Estimates, from a fitted model

In what follows, the ML-estimated stiffness coefficient C11 of TiVI is taken as 71 gigapascals.
What's the ML-estimated forbidden gap of H₆RuN₄? It's 2.55 eV.
Specification: ML-estimated enthalpy of formation ΔH_f of PtTaS, -0.71 eV per atom
The ML-estimated rigidity modulus of Ti₅Ni₃ at room temperature is 47.2 GPa.
The room-temperature ML-estimated band-gap energy of CsSnAsS₅ is 2.26 electronvolts.
As discussed, the ML-estimated energy gap of Sr3PTe is 1.6 electron volts.
YC (yttrium monocarbide) has an ML-estimated compression modulus of 119 GPa at room temperature.
The ML-estimated Debye θ of orthorhombic Gd₄Cl₂O₉ [Pbcn], for what it's worth, is 301 K.